Machine-learning estimates, not calculations

According to estimated r2SCAN+rVV10, the orthorhombic Ir3Si4 (100)/bcc Nb (110) interface has a work of separation of 4.1 J m-2. At the estimated r2SCAN+rVV10 level, the hexagonal Tb (0001)/trigonal Ho2O2Se (01-11) interface (remark: this method failed a lab check: work of separation) shows a work of separation of 2.2 J m-2. At the estimated r2SCAN+rVV10 level, Be(0001) on LaAlO3(11−20) (rhombohedral perovskite structure) (remark: this method failed a lab check: a work of adhesion's change between two substrates) shows a work of separation of 1.3 J m-2. According to estimated r2SCAN+rVV10, the bcc Cs (110)/monoclinic HfTe3 (001) interface has a work of separation of 0.9 J m-2. According to estimated r2SCAN+rVV10, the L12 ThRh3 (111)/tetragonal MoO2 (101) interface has a work of separation of 2.8 J m-2. At the estimated r2SCAN+rVV10 level, the antiperovskite Ti3InN (100)/tetragonal Ga2Te5 (121) interface (remark: this method failed a lab check: work of separation) shows a work of separation of 2.6 J m-2. At the estimated r2SCAN+rVV10 level, the cubic ThN (100)/cubic Ba3SnO (100) interface shows a work of separation of 1.2 J m-2. At the estimated r2SCAN+rVV10 level, the Al-ended Ti2AlN (0001) (211 MAX structure)–Ru (0001) interface (remark: this method has passed no lab check, and failed one on pairs that react) shows a work of separation of 4.4 J m-2. According to estimated r2SCAN+rVV10, the perovskite NdRhO3 (100)/rhombohedral BiAlO3 (11-20) interface has a work of separation of 3 J m-2. At the estimated r2SCAN+rVV10 level, the rhombohedral Ni3S2 (10-11)/cubic CsCl (110) interface (remark: this method failed a lab check: work of separation) shows a work of separation of 0.5 J m-2. At the estimated r2SCAN+rVV10 level, the orthorhombic Pd7Se4 (010)/hexagonal Li3As (10-11) interface (remark: this method failed a lab check: work of separation) shows a work of separation of 1.8 J m-2. According to estimated r2SCAN+rVV10, the orthorhombic Cu2SnTe3 (010)/cubic SrCl2 (111) interface (remark: this method failed a lab check: work of separation) has a work of separation of 0.2 J m-2. At the estimated r2SCAN+rVV10 level, the hexagonal Pd2Si (10-10)/trigonal CdAs2O6 (10-11) interface (remark: this method failed a lab check: work of separation) shows a work of separation of 1.7 J m-2. At the estimated r2SCAN+rVV10 level, P-6m2 LiPd(0001) on Cmc21 Si2N2O(100) (remark: this method failed a lab check: work of separation) shows a work of separation of 3.7 J m-2. At the estimated r2SCAN+rVV10 level, Fm-3m ScAs(100) on Pm-3m TbMg(110) shows a work of separation of 1.6 J m-2. At the estimated r2SCAN+rVV10 level, the β-Mo2N (101)/AuCu3-type TmIn3 (110) interface shows a work of separation of 3.4 J m-2.